Output of a DFT surrogate:

ML-r2SCAN run on monoclinic GdY3Si4O14 in No. 15 finished: ΔHf = -3.51 eV/atom
ML-r2SCAN run on trigonal Ce3HgBi2TeSe2O6 in No. 156 finished: ΔHf = -2.22 eV/atom
ML-r2SCAN run on tetragonal CaPb(TeO4)2 in No. 82 finished: ΔHf = -1.48 eV/atom
ML-r²SCAN+rVV10 run on orthorhombic Ta3Ti4Nb9O24 in No. 55 finished: ΔHf = -2.86 eV/atom
ML-r2SCAN run on monoclinic Ca2WO5 in No. 5 finished: ΔHf = -2.94 eV/atom
ML-r²SCAN+rVV10 run on monoclinic GdIn3Bi2O6 in No. 12 finished: ΔHf = -1.74 eV/atom
ML-r2SCAN run on orthorhombic La4SbO4Cl in No. 65 finished: ΔHf = -3.23 eV/atom
ML-HSE06 run on SrAu2GeS4 in I222 finished: ΔHf = -0.79 eV/atom